yeah Cl10S7Si6 has an ML-estimated formation energy of -1.16 eV/atom

yeah zinc hydride has an ML-estimated formation energy of 0.04 eV/atom